# Machine-learning estimates for possibly hypothetical materials (not first-principles results)

Formula, Method, Remark, Separation work [J m⁻²]
"P21 Te2O5(100) on I4/mmm Cs2HgO2(001), fit 2", ML-r2SCAN+rVV10, this method failed a lab check, 0.50
"cubic dysprosium dihydride (111)/tetragonal copper aluminum disulfide (101), lattice match 2", ML-r2SCAN+rVV10, this method failed a lab check, 1.27
cubic cuprous oxide (110)/cubic magnesium selenide (100), ML-r2SCAN+rVV10, this method failed a lab check, 1.19
"hexagonal manganese arsenide (101̄0)/cubic nickel(110), lattice match 4", ML-r2SCAN+rVV10, this method failed a lab check, 2.94
orthorhombic osmium diphosphide (010)/orthorhombic germanium difluoride (011), ML-r2SCAN+rVV10, this method failed a lab check, 0.65
P63/mmc PtSb(10-10) on P63/mmc Mg(10-11), ML-r2SCAN+rVV10, this method failed a lab check, 1.64
cubic Cu₃Au(111)/hexagonal titanium(0001), ML-r2SCAN+rVV10, this method failed a lab check, 4.03
rhombohedral aluminum fluoride (011̄2)/rhombohedral Bi₂Te₂Se(0001), ML-r2SCAN+rVV10, this method failed a lab check, 0.16
R-3m Sr3V2O8(0001) on Fm-3m SrO(100), ML-r2SCAN+rVV10, this method failed a lab check, 0.76
cubic yttrium dihydride (111)/cubic lead sulfide (111), ML-r2SCAN+rVV10, this method failed a lab check, 0.79
cubic NbRh₃(110)/cubic chromium nitride (100), ML-r2SCAN+rVV10, this method failed a lab check, 3.05
P63/mmc BN(0001) on P42/mnm SnO2(100), ML-r2SCAN+rVV10, this method failed a lab check, 0.30
monoclinic zirconium tritelluride (001)/cubic cobalt monosilicide (110), ML-r2SCAN+rVV10, this method failed a lab check, 0.88
hexagonal indium nitride (101̄0)/cubic scandium nitride (100), ML-r2SCAN+rVV10, this method failed a lab check, 1.32
cubic ScPt(111)/cubic chromium(100), ML-r2SCAN+rVV10, this method failed a lab check, 2.98
orthorhombic dinickel silicide (001)/cubic cuprous oxide (111), ML-r2SCAN+rVV10, this method failed a lab check, 2.55
cubic ZrRu(100)/monoclinic zirconium triselenide (001), ML-r2SCAN+rVV10, this method failed a lab check, 2.97
tetragonal SrTiN₂(001)/cubic ScAuSn(100), ML-r2SCAN+rVV10, this method failed a lab check, 0.89
orthorhombic ScAlN₂(110) [wurtzite (10-10)]/rhombohedral zinc metastannate (112̄0), ML-r2SCAN+rVV10, this method failed a lab check, 2.73
Im-3m Nb(100) on P21/m ZrS3(001), ML-r2SCAN+rVV10, this method failed a lab check, 3.67
orthorhombic nickel germanide (101)/cubic rubidium hexachlorostannate (100), ML-r2SCAN+rVV10, this method failed a lab check, 0.24
hexagonal InGaO₃(112̄0)/hexagonal potassium bismuthide (101̄0), ML-r2SCAN+rVV10, this method failed a lab check, 1.00
Fd-3m Ge(100) on Pm-3m TiRe(110), ML-r2SCAN+rVV10, this method failed a lab check, 3.30
cubic argon(100)/monoclinic arsenic telluride (001), ML-r2SCAN+rVV10, this method failed a lab check, 0.12